According to ML-r2SCAN with HSE06 band edges, W-site vanadium in La2WO6 (P2_12_12_1, no. 19) (remark: further charges may be stable) has an E(0/1−) - E_VBM of 1.37 eV.

At the ML-DFT (r2SCAN) level, the (10-12) surface of CoAuS2 (P63/mmc) shows an ionization energy of 5.36 eV.

At the ML-r2SCAN+rVV10 with HSE06 band edges level, an In4Sn3O12 (01-1)/Si (100) heterostructure, coincidence cell 3 shows a valence-band offset (In4Sn3O12 minus Si) of -2.80 eV.

At the ML-r2SCAN+D3 level, gallium-germanium-tellurium-selenium glass (26 at.% Ga, 19 at.% Ge, 47 at.% Te and 8 at.% Se) (remark: a learned potential made the glass) shows a ΔE_form of -0.19 eV atom⁻¹.

At the ML-hybrid DFT (HSE06) level, Y2Mn6CrRh7O24 (R-3, no. 148) shows an estimated band gap of 1.97 eV.

According to an ML model of a learned potential, amorphous Al80Y11Sc9 oxide has a density (d) of 3.32 g/cm³.

According to ML-HSE06+SOC, Si0.03125Ge0.96875/MgSe on MgS0.9375Se0.0625(110) (remark: this method failed a lab check) has a valence-band offset (Si0.03125Ge0.96875 minus MgSe) of 2.22 eV.

According to ML-r2SCAN+rVV10, Si:H glass (38 at.% H, 2.019 g/cc) (remark: a learned potential made the glass) has a per-atom formation energy of 0.21 eV atom⁻¹.

At the ML-r2SCAN+rVV10 with HSE06 band edges level, B6O (10-11) contacted by MoSi2 (101) (remark: this method failed a lab check) shows a barrier height ΦBn of 1.27 eV.

According to ML-DFT (r2SCAN), glassy cobalt-chromium-boron-phosphorus (73 at.% Co, 5 at.% Cr, 14 at.% B and 8 at.% P) (remark: a learned potential made the glass) has a per-atom formation energy of 0.00 eV atom⁻¹.

At the ML model of a learned potential level, Ta-doped GeO2 glass (7 cation % Ta) shows a density (d) of 3.43 g/cm³.

At the ML-r2SCAN+rVV10 level, Tl2GeBi2Sb10S20 (Pc) shows an electron effective mass m* of 0.56 m_0.

At the ML-r2SCAN+U and HSE06 level, ZnTcO(SO3)2 (P21/c) shows a static dielectric constant κ of 7.4.

According to ML-DFT (r2SCAN), Lu4GaB8Ir3O24 (P2_1, no. 4) has a hole eff. mass of 10.7 m_0.

According to an ML model of the study of a defect (r2SCAN, against HSE06's band edges), Na on Sr's site in SrSiO3 (I4/mcm) (remark: further charges may be stable) has an E_form (mid-gap Fermi level, growth conditions favoring the defect) of -0.69 eV.

At the ML-r2SCAN+rVV10 level, a neutral H vacancy in C4H10N8NiS2 (C2/c) (H-rich) shows a defect formation energy of 1.82 eV.

At the ML-DFT (r2SCAN) level, La7SiSn3Pd (P2_1/m, no. 11) shows a plasma energy of 1.30 eV.

At the ML-r2SCAN with HSE06 band edges level, V_O in YNbO4 (yttrium orthoniobate) (C2/c, no. 15) (remark: further charges may be stable) shows an E(1+/0) - E_VBM of 3.85 eV.

According to ML-r2SCAN with HSE06's shift, germanium-antimony-tellurium glass (36 at.% Ge, 27 at.% Sb and 37 at.% Te) (remark: a learned potential made the glass; this method failed a lab check) has an estimated Tauc bandgap Eg of 0.32 eV.

At the ML-DFT (r2SCAN) level, HfSi3B2F22 (P2_1/c, no. 14) shows a hole eff. mass of 39 m_0.

At the ML-r2SCAN+rVV10 with HSE06 band edges level, Ni(001) on NaTaO3(120) (orthorhombic perovskite structure) shows a barrier height ΦBn of 0.36 eV.

According to ML-r2SCAN+rVV10, AgAs2AuS4 (P-1, no. 2) has an electron effective mass m* of 0.57 m_0.

According to ML-HSE06 on a learned potential's paths, Tl diffusion via vacancies in Gd3TlInSi3Se11 (P2_1, no. 4) (ion charge: 1, path: the easiest) has a migration energy barrier of 0.86 eV.

According to ML-r2SCAN+rVV10, Ba3SnS4 (Pm-3m, no. 221) has an electron effective mass m* of 0.231 m_0.

According to ML-r2SCAN+rVV10, the (312) surface of ScTi2Ru4Bi (I4/mmm) has a surface energy of 2.34 J m⁻².

At the ML-DFT (r2SCAN) level, CuCd2GaP4 (I-42m, no. 121) shows an optical dielectric constant calculated with r2SCAN of 12.3.

According to ML-r2SCAN+U, Sr3Ni2O6 (P2, no. 3) has a hole eff. mass of 8.0 m_0.

At the ML-r2SCAN+rVV10 level, the Zn (0001)–Nb-terminated Nb2AlC (0001) interface (remark: this method failed a lab check) shows a W_sep of 3.51 J m⁻².

At the ML-DFT (r2SCAN) level, SrCaCuO3 (C2/m) shows a bulk modulus K of 116 GPa.

According to ML-DFT (r2SCAN), ErBi6Se3BrO8 (Pmn21) (remark: without LO-TO splitting) has a top zone-centre optical mode of 580 cm-1.

At the ML-DFT (r2SCAN) level, SnTi on top of Al2O3 (remark: a learned potential made the glass; this method failed a lab check) shows an effective work function of 4.12 eV.

At the ML-HSE06+SOC level, an Al0.1875Ga0.8125As0.3125Sb0.6875/InP heterostructure, strained to InP (001) (remark: this method failed a lab check) shows a conduction-band offset (InP minus Al0.1875Ga0.8125As0.3125Sb0.6875) of -0.44 eV.